Q: What does ML-DFT (r2SCAN) give for tetragonal K4Na8S3I2Br4 (#141)?
A: The optical dielectric constant calculated with r2SCAN is 2.9.

Task: estimate the ML-PBE0 result for triclinic Li3Y2PuF12 (#2).
Answer: electronic contribution to the dielectric constant 2.2

Q: What does ML-hybrid DFT (HSE06) give for orthorhombic Y3SbO7 (#65)?
A: The electronic contribution to the dielectric constant is 3.7.

Q: What does ML-HSE06, on the structure from r²SCAN+U give for Sc2GaVO6 (P21)?
A: The electronic contribution to the dielectric constant is 4.3.

Task: estimate the ML-hybrid DFT (HSE06) result for Ba2CaMoO6 (Fm-3m).
Answer: electronic contribution to the dielectric constant 4.2

Task: estimate the ML-hybrid DFT (HSE06) result for orthorhombic Li4ZnI6 (#55).
Answer: electronic contribution to the dielectric constant 3.7

Task: estimate the ML-DFT (r2SCAN) result for Cs2Y2SeS3 (P3m1).
Answer: optical dielectric constant calculated with r2SCAN 4.8

Q: What does ML-DFT (r2SCAN) give for Be3SiAs2Te2 (Cmm2)?
A: The optical dielectric constant calculated with r2SCAN is 8.

Task: estimate the ML-HSEsol result for triclinic Cu2Hg3Ga2Se2Cl6 (#2).
Answer: electronic contribution to the dielectric constant 4.4

Q: What does ML-hybrid DFT (HSE06) give for monoclinic Cs6Sr3Si2GeO12 (#4)?
A: The electronic contribution to the dielectric constant is 2.8.

Q: What does ML-r²SCAN+U and HSE06 give for tetragonal PtB4O7 (#98)?
A: The electronic contribution to the dielectric constant is 3.4.

Q: What does ML-hybrid DFT (HSE06) give for hollandite-type BaTi6O12 (#87)?
A: The electronic contribution to the dielectric constant is 6.0.

Q: What does ML-hybrid DFT (HSE06) give for triclinic yttrium tantalate (#2)?
A: The electronic contribution to the dielectric constant is 4.1.

Q: What does ML-hybrid DFT (HSE06) give for triclinic Ba3Rh4O9 (#2)?
A: The electronic contribution to the dielectric constant is 5.5.

Q: What does ML-DFT (r2SCAN) give for rhombohedral cadmium hafnate (#148)?
A: The optical dielectric constant calculated with r2SCAN is 4.3.

Q: What does ML-r²SCAN+U and HSE06 give for CaTaNi2PO8 (Pna21)?
A: The electronic contribution to the dielectric constant is 3.6.

Task: estimate the ML-DFT (r2SCAN) result for CaMg2Se3 (P-3m1).
Answer: optical dielectric constant calculated with r2SCAN 5.6

Task: estimate the ML-DFT (r2SCAN) result for tetragonal B2OS2 (#112).
Answer: electronic contribution to the dielectric constant 4.9

Task: estimate the ML-hybrid DFT (HSE06) result for orthorhombic CaLa2H8 (#71).
Answer: electronic contribution to the dielectric constant 5.6

Q: What does ML-r²SCANh give for monoclinic aluminum vanadate (#12)?
A: The electronic contribution to the dielectric constant is 4.4.

Q: What does ML-r²SCAN0 give for triclinic Ra3Al4O9 (#2)?
A: The electronic contribution to the dielectric constant is 2.8.

Task: estimate the ML-hybrid DFT (HSE06) result for monoclinic Sr3BiO5 (#9).
Answer: electronic contribution to the dielectric constant 4.2

Q: What does ML-hybrid DFT (HSE06) give for Ba2HfTcO6 (Fm-3m)?
A: The electronic contribution to the dielectric constant is 5.0.

Task: estimate the ML-DFT (r2SCAN) result for YSBr (Pmmn).
Answer: optical dielectric constant calculated with r2SCAN 4.3

Task: estimate the ML-DFT (r2SCAN) result for SrCuScTeS2 (Cmcm).
Answer: optical dielectric constant calculated with r2SCAN 7.6

Task: estimate the ML-hybrid DFT (HSE06) result for trigonal AuSbS2 (#152).
Answer: electronic contribution to the dielectric constant 10

Q: What does ML-hybrid DFT (HSE06) give for monoclinic Ba3Sr3Al4P8 (#12)?
A: The electronic contribution to the dielectric constant is 7.4.

Task: estimate the ML-DFT (r2SCAN) result for tetragonal AgMgAsO4 (#82).
Answer: optical dielectric constant calculated with r2SCAN 2.9

Task: estimate the ML-DFT (r2SCAN) result for orthorhombic Mg2PN3 (#36).
Answer: optical dielectric constant calculated with r2SCAN 4.1

Task: estimate the ML-hybrid DFT (HSE06) result for monoclinic BiGaS3 (#11).
Answer: electronic contribution to the dielectric constant 7.1

Task: estimate the ML-hybrid DFT (HSE06) result for cubic Pb2Nb2O7 (#227).
Answer: electronic contribution to the dielectric constant 6.4

Q: What does ML-r²SCAN and r²SCAN+rVV10 give for orthorhombic InAsS3 (#36)?
A: The electronic contribution to the dielectric constant is 10.